The numbers that follow are not calculations or measurements: all are machine-learned estimates of what the specified method would give. Some random noise has been added.

Estimated work of separation for the Tl(0001)-on-rock salt-type KBr(001) interface carrying B impurities at 8.6e14 cm⁻² (remark: not checked against measurements) (ML-estimated r2SCAN): 0.3 J/m².
Estimated work of adhesion (energy per area to part the interface into relaxed surfaces, leaving the impurity where the energy is lower) for the Sb(0001)-on-Zr-ended aluminium diboride-type ZrB2(0001) interface carrying an amount of Cr equivalent to 1.57 ML (remark: not checked against measurements) (ML-estimated r2SCAN): 2.9 J/m2.
Using ML-estimated r2SCAN+rVV10, we find that the relaxed work of separation (cost per unit area of detaching the film, with the impurity on the more favourable face) for ζ-Fe2N-type W2C(111) coated with Tl(0001), with an amount of N equivalent to 0.93 ML at the boundary (remark: this method has passed no lab check, and failed one on pairs that react) is 1.1 J/m².
Based on ML-estimated r2SCAN+rVV10, the impurity-modified work of separation for TiN(001)/CoSi(110) (FeSi structure) with H at an areal density of 11.1 nm^-2 between film and substrate (remark: this method has passed no lab check, and failed one on pairs that react) is estimated at 0.5 J/m².
In the case of the Ru(0001)/Zr-ended orthorhombic perovskite-type CaZrO3(010) interface after the addition of an amount of F equivalent to 0.60 ML (remark: this method failed a lab check: a work of adhesion's change between two substrates), the relaxed adhesion energy (work per area to split the interface, minimized over which surface keeps the impurity) from ML-estimated r2SCAN+rVV10 is 1.87 J/m2.
The ML-estimated r2SCAN prediction for the relaxed work of separation of the TiN(001)/NaCl(001) (rock salt structure) interface after the addition of a sheet density of 6.5e14 H atoms per cm² (remark: not checked against measurements) is 0.0 J/m2.
Turning to RuAl(110)/MnP-type NiGe(011) with B at a coverage of 0.86 ML between film and substrate (remark: this method has passed no lab check, and failed one on pairs that react), the ML-estimated r2SCAN+rVV10 impurity-modified work of separation amounts to 2.9 J/m2.
At the ML-estimated r2SCAN level, the interfacial work of separation for Cr(110) bonded to Ni2Si(100) (Co2Si structure) with S at 6.8 atoms per nm² in between (remark: not checked against measurements) is 0.94 J/m2.
